Machine-learning estimates, not calculations

Pm-3n Nb3Pt(110) on R32 Ni3S2(01-12) by estimated r2SCAN+rVV10 → work of separation 4.39 J/m²
Ti5Te4(100)/Ca2GeO4(010) interface by estimated r2SCAN+rVV10 (remark: this method failed a lab check: work of separation) → work of separation 0.74 J/m²
PbTe(110)/MgSe2(110) interface by estimated r2SCAN+rVV10 → work of separation 0.8 J/m²
Lu(0001)/RuAl2(101) interface by estimated r2SCAN+rVV10 (remark: this method failed a lab check: work of separation) → work of separation 3.31 J/m²
TaB2(10-12)/Cs2P3(111) interface by estimated r2SCAN+rVV10 (remark: this method failed a lab check: work of separation) → work of separation 1.55 J/m²
Au(100)/PbF2(111) interface by estimated r2SCAN+rVV10 (remark: this method failed a lab check: work of separation) → work of separation 0.54 J/m²
MoSi2(001)/TaSi2(10-10) interface by estimated r2SCAN+rVV10 → work of separation 3.31 J/m²
Ti3SiC2(0001)/AlAs(110) interface by estimated r2SCAN+rVV10 (remark: this method failed a lab check: work of separation) → work of separation 2.84 J/m²
Ni3B(010)/SnSb2Te4(0001) interface by estimated r2SCAN+rVV10 (remark: this method failed a lab check: work of separation) → work of separation 2.09 J/m²
polar orthorhombic ZrO2(100)/Y3TaO7(010) interface by estimated r2SCAN+rVV10 → work of separation 1.97 J/m²
P4/nmm CuMnAs(100) on Cmcm ZrGe2(010) by estimated r2SCAN+rVV10 → work of separation 2.41 J/m²
YNi2(100)/Pt2B(0001) interface by estimated r2SCAN+rVV10 → work of separation 3.96 J/m²
ZrRu(110)/CsF(100) interface by estimated r2SCAN+rVV10 (remark: this method failed a lab check: work of separation) → work of separation 0.8 J/m²
TaAs(101)/MgSe2(100) interface by estimated r2SCAN+rVV10 (remark: this method failed a lab check: work of separation) → work of separation 1.78 J/m²
Cu(110)/LaTe(100) interface by estimated r2SCAN+rVV10 → work of separation 1.69 J/m²
Im-3m Ta(110) on I-42d AgAlTe2(110) by estimated r2SCAN+rVV10 (remark: this method failed a lab check: work of separation) → work of separation 2.19 J/m²